ML estimates

With ML-r²SCAN+rVV10, we obtain for La5Sc5Ag2Te4Se4 (space group Pnma) an incompressibility of 71 GPa.
With ML-r²SCAN with HSE06 band edges, we obtain for SrGe/ZnTe(110) (remark: this method failed a lab check) an Ec − EF at the interface of 0.64 eV.
Calculations on Cr solute in hcp Co at 450 K with ML-r²SCAN yield a free energy of grain boundary segregation of -0.19 eV.
Calculations on AsPSb2Sc4 (space group P2/m, No. 10) with ML-r²SCAN yield an E_form of -1.35 eV per atom.